formula, symmetry, functional, estimated electronic band gap [eV]
Sr₂₇Zn₂₂Rh₈, "Imm2, #44", ML-DFT (r2SCAN), 0.00